1. Ti2V3O10 [Pmn21]: ML-r²SCAN+U effective mass of electrons 2.9 m_0
2. RuMo2Se4 [P1]: ML-r²SCAN+rVV10 effective mass of electrons 1.80 m_0
3. CaHf<sub>2</sub>O<sub>5</sub> [P2<sub>1</sub>/c]: ML-DFT-r2SCAN effective mass of electrons 1.60 m_0
4. Ba2MgV2Si4O14 [P1]: ML-r²SCAN+U effective mass of electrons 27.5 m_0
5. Sr<sub>6</sub>Ta<sub>3</sub>Te<sub>8</sub>Rh<sub>3</sub>S<sub>12</sub> [P2<sub>1</sub>/m]: ML-r²SCAN+rVV10 effective mass of electrons 0.94 m_0
6. Cs<sub>3</sub>Ca<sub>3</sub>Al<sub>15</sub>V<sub>2</sub>O<sub>32</sub> [P2<sub>1</sub>/c]: ML-DFT-r2SCAN effective mass of electrons 29 m_0
7. CuRh<sub>2</sub>O<sub>4</sub> [Cc]: ML-DFT-r2SCAN effective mass of electrons 6.2 m_0
8. NaGaSeS [I2<sub>1</sub>2<sub>1</sub>2<sub>1</sub>]: ML-r²SCAN+rVV10 effective mass of electrons 0.268 m_0
9. Li<sub>3</sub>TaO<sub>4</sub> [Fmm2]: ML-DFT-r2SCAN effective mass of electrons 1.22 m_0
10. Ag2Sc2HfS6 [P-31m]: ML-DFT-r2SCAN effective mass of electrons 0.82 m_0
11. Ca2YAgHg2O6 [P21/m]: ML-r²SCAN+rVV10 effective mass of electrons 0.85 m_0
12. Rb<sub>3</sub>PuF<sub>7</sub> [Cm]: ML-r²SCAN+U effective mass of electrons 42 m_0
13. Sr3Fe2TiO8 [P-3m1]: ML-DFT-r2SCAN effective mass of electrons 3.6 m_0
14. SrGeWO<sub>6</sub> [P312]: ML-DFT-r2SCAN effective mass of electrons 0.86 m_0
15. C<sub>12</sub>H<sub>17</sub>AsS [P1]: ML-r²SCAN+rVV10 effective mass of electrons 3.8 m_0
16. Sc2Hf2O7 [Fd-3m]: ML-r²SCAN, without spin-orbit coupling, over all directions effective mass of electrons 0.89 m_0
17. Ag<sub>6</sub>TeS<sub>2</sub>I<sub>12</sub> [P2<sub>1</sub>/c]: ML-r²SCAN+rVV10 effective mass of electrons 1.07 m_0
18. Fr2PdH4 [P42/mnm]: ML-r²SCAN+rVV10 effective mass of electrons 0.94 m_0
19. Mg<sub>7</sub>Sn<sub>3</sub>B<sub>14</sub>Br<sub>2</sub>O<sub>30</sub> [C2/c]: ML-DFT-r2SCAN effective mass of electrons 2.37 m_0
20. Ge<sub>16</sub>H<sub>14</sub>N<sub>6</sub>O [P-1]: ML-r²SCAN+rVV10 effective mass of electrons 0.89 m_0
21. Cs2Mg2SbP [Cm]: ML-r²SCAN+rVV10 effective mass of electrons 0.33 m_0
22. Cs3K4Nb2F17 [Immm]: ML-DFT-r2SCAN effective mass of electrons 36 m_0
23. Li3RbK2F6 [C2/m]: ML-DFT-r2SCAN effective mass of electrons 0.61 m_0
24. Sr2MgMoO6 [P21/c]: ML-r²SCAN+U effective mass of electrons 1.49 m_0
25. C<sub>6</sub>H<sub>11</sub>As<sub>3</sub>O<sub>3</sub> [P2<sub>1</sub>]: ML-r²SCAN+rVV10 effective mass of electrons 3.1 m_0
26. C4F5O4NS [P-1]: ML-r²SCAN+rVV10 effective mass of electrons 12.3 m_0
27. Cs<sub>6</sub>CdBr<sub>8</sub> [Fm-3m]: ML-r²SCAN+rVV10 effective mass of electrons 0.53 m_0
28. Ba<sub>2</sub>V<sub>2</sub>S<sub>7</sub> [C2/c], carriers: electrons: ML-HSE06 with spin-orbit coupling where it matters, over all directions effective mass of electrons 3.3 m_0
29. K<sub>3</sub>Tl<sub>2</sub>FeO<sub>6</sub> [Ccce]: ML-DFT-r2SCAN effective mass of electrons 0.44 m_0
30. Cs8Hg4Pd3PtCl24 [C2]: ML-r²SCAN+rVV10 effective mass of electrons 1.78 m_0
31. Sn<sub>2</sub>H<sub>16</sub>C<sub>3</sub>NF<sub>11</sub> [Pc]: ML-r²SCAN+rVV10 effective mass of electrons 1.22 m_0
32. Y<sub>4</sub>Cu<sub>2</sub>O<sub>7</sub> [Cmc2<sub>1</sub>]: ML-DFT-r2SCAN effective mass of electrons 0.81 m_0